Rough figures, taken from calculations and perturbed at random

Crystal & Symmetry & Case & Method & Result \\
\hline
monoclinic HfO2 & P21/c & Sc on Hf's site next to a vacancy of O & approximate HSE & ε(2+/+) − E_v 0.04 eV \\
alpha-Al2O3 & R-3c & vacancy of Al next to a vacancy of O & approximate HSE & ε(-/2-) − E_v 4.73 eV \\
4H-SiC & - & pair made of a Ga atom occupying a Si lattice site and a Cl atom occupying a C lattice site & approximate HSE & ε(-/2-) − E_v 3.61 eV \\